Surrogate-model predictions for known or invented materials (not simulated directly).

KTlCdSe3 (space group #9), at a temperature of 300 K
functional: ML-r2SCAN+rVV10
isotopically pure lattice thermal conductivity: 0.46 W/(m K)

Eu2ScNbO6 (space group #225), temperature: 300
functional: ML-DFT (r2SCAN)
mean lattice thermal conductivity with one isotope of each element at 300 K by the Boltzmann equation in r2SCAN: 4.7 W/(m K)

BeAl2O4 (space group Imma), at 300 K
functional: ML-DFT (r2SCAN)
isotopically pure lattice thermal conductivity: 42 W/(m K)

Cs6Rb5Na4Sb5Te15 (space group #2), temperature: 300
functional: ML-r2SCAN+rVV10
mean lattice thermal conductivity with one isotope of each element at 300 K by the Boltzmann equation in r2SCAN: 0.240 W/(m K)

Cs4S5O5 (space group P212121), at 300 K
functional: ML-r2SCAN+rVV10
isotopically pure lattice thermal conductivity: 0.37 W/(m K)

CaTb2Sc2GeAs2O14 (space group R-3), at 300 K
functional: ML-DFT (r2SCAN)
isotopically pure lattice thermal conductivity: 3.14 W/(m K)

CuBS2 (space group #12), at a temperature of 300 K
functional: ML-DFT (r2SCAN)
isotopically pure lattice thermal conductivity: 2.34 W/(m K)

Na2Ni2TeO6 (space group #12), at a temperature of 300 K
functional: ML-r2SCAN+U
isotopically pure lattice thermal conductivity: 7.6 W/(m K)

Ba4SrSi2N7 (space group #1), at a temperature of 300 K
functional: ML-DFT (r2SCAN)
isotopically pure lattice thermal conductivity: 1.72 W/(m K)

RbSc3Te5 (space group #12), temperature: 300
functional: ML-DFT (r2SCAN)
mean lattice thermal conductivity with one isotope of each element at 300 K by the Boltzmann equation in r2SCAN: 0.95 W/(m K)

Al8CdHgSb4As4S2 (space group #2), temperature: 300
functional: ML-DFT (r2SCAN)
mean lattice thermal conductivity with one isotope of each element at 300 K by the Boltzmann equation in r2SCAN: 4.0 W/(m K)

BeZnP4 (space group #20), at a temperature of 300 K
functional: ML-r2SCAN+rVV10
isotopically pure lattice thermal conductivity: 23.8 W/(m K)